Compound & Functional & Remark & Result \\
\hline
La0.5Bi0.5Al0.25Sc0.75O3/PbTiO3 heterojunction (substrate: NaTaO3(001)) & an ML model of a dielectric-dependent hybrid + SOC & this method failed a lab check & valence band offset Ev(La0.5Bi0.5Al0.25Sc0.75O3) − Ev(PbTiO3) -0.30 eV \\
β-Ga2O3/β-(Al0.125Ga0.875)2O3 heterojunction (substrate: β-Al0.5In0.5GaO3(001)) & an ML model of a dielectric-dependent hybrid + SOC & this method failed a lab check & valence band offset Ev(β-Ga2O3) − Ev(β-Al0.25Ga1.75O3) 0.00 eV \\
PbHf0.5Ge0.5O3/CaTiO3 on SrHfO3(001) & an ML model of a dielectric-dependent hybrid + SOC & this method failed a lab check & valence band offset Ev(PbHf0.5Ge0.5O3) − Ev(CaTiO3) 0.53 eV \\
β-AlGaO3/β-AlIn0.25Ga0.75O3 on β-In0.25Ga1.75O3(010) & an ML model of a dielectric-dependent hybrid + SOC & this method failed a lab check & valence band offset Ev(β-AlGaO3) − Ev(β-AlIn0.25Ga0.75O3) 0.09 eV \\
β-(Al0.75In0.25)2O3/β-AlIn0.5Ga0.5O3 heterojunction (substrate: β-AlGaO3(−201)) & an ML model of a dielectric-dependent hybrid + SOC & this method failed a lab check & valence band offset Ev(β-Al1.5In0.5O3) − Ev(β-AlIn0.5Ga0.5O3) -0.29 eV \\
LaYO3/PbZr0.75Sn0.25O3 heterojunction (substrate: Ba0.5Pb0.5Hf0.75Sn0.25O3(001)) & an ML model of a dielectric-dependent hybrid + SOC & this method failed a lab check & valence band offset Ev(LaYO3) − Ev(PbZr0.75Sn0.25O3) -0.66 eV \\
β-AlGaO3/β-Al1.5In0.25Ga0.25O3 on β-Al0.75In0.5Ga0.75O3(−201) & an ML model of a dielectric-dependent hybrid + SOC & this method failed a lab check & valence band offset Ev(β-AlGaO3) − Ev(β-Al1.5In0.25Ga0.25O3) 0.08 eV \\
LaSc0.5In0.5O3/PbHf0.25Sn0.75O3 heterojunction (substrate: PbHfO3(001)) & an ML model of a dielectric-dependent hybrid + SOC & this method failed a lab check & valence band offset Ev(LaSc0.5In0.5O3) − Ev(PbHf0.25Sn0.75O3) -0.60 eV \\
BaTiO3/Ba0.5Pb0.5TiO3 heterojunction (substrate: LaScO3(001)) & an ML model of a dielectric-dependent hybrid + SOC & this method failed a lab check & valence band offset Ev(BaTiO3) − Ev(Ba0.5Pb0.5TiO3) -0.43 eV \\
β-In0.25Ga1.75O3/β-AlIn0.5Ga0.5O3 on β-Al1.25Ga0.75O3(010) & an ML model of a dielectric-dependent hybrid + SOC & this method failed a lab check & valence band offset Ev(β-In0.25Ga1.75O3) − Ev(β-AlIn0.5Ga0.5O3) 0.00 eV \\
SrHf0.75Ti0.25O3/PbHfO3 heterojunction (substrate: BiScO3(001)) & an ML model of a dielectric-dependent hybrid + SOC & this method failed a lab check & valence band offset Ev(SrHf0.75Ti0.25O3) − Ev(PbHfO3) -1.08 eV \\
SrZr0.25Sn0.75O3/Sr0.5Pb0.5SnO3 heterojunction (substrate: LaInO3(001)) & an ML model of a dielectric-dependent hybrid + SOC & this method failed a lab check & valence band offset Ev(SrZr0.25Sn0.75O3) − Ev(Sr0.5Pb0.5SnO3) -0.93 eV \\
SrZrO3/PbSnO3 heterojunction (substrate: K0.5Ag0.5Ta0.5Nb0.5O3(001)) & an ML model of a dielectric-dependent hybrid + SOC & this method failed a lab check & valence band offset Ev(SrZrO3) − Ev(PbSnO3) -0.94 eV \\
NaNbO3/K0.5Ag0.5Nb0.25Sb0.75O3 heterojunction (substrate: Sr0.5Pb0.5Zr0.25Sn0.75O3(001)) & an ML model of a dielectric-dependent hybrid + SOC & this method failed a lab check & valence band offset Ev(NaNbO3) − Ev(K0.5Ag0.5Nb0.25Sb0.75O3) 0.07 eV \\
SrTiO3/NaTa0.5Sb0.5O3 on NdGaO3(001) & an ML model of a dielectric-dependent hybrid + SOC & this method failed a lab check & valence band offset Ev(SrTiO3) − Ev(NaTa0.5Sb0.5O3) 1.00 eV \\
La0.5Y0.5Al0.25Ga0.75O3/SrZrO3 heterojunction (substrate: PrScO3(001)) & an ML model of a dielectric-dependent hybrid + SOC & this method failed a lab check & valence band offset Ev(La0.5Y0.5Al0.25Ga0.75O3) − Ev(SrZrO3) 0.49 eV \\